# Values estimated by a neural network for possibly hypothetical materials (not simulated directly)

| Crystal | Symmetry | Functional | Remark | Result |
|---|---|---|---|---|
| FrSr(BH4)3 | Cm | ML-r2SCAN meta-GGA | - | mean electron effective mass 0.99 electron masses |
| Pm-3m Cu3Au(110) on Pa-3 PtP2(100) | - | ML-r2SCAN+rVV10 | this method failed a lab check | work of separation 2.63 J/m² |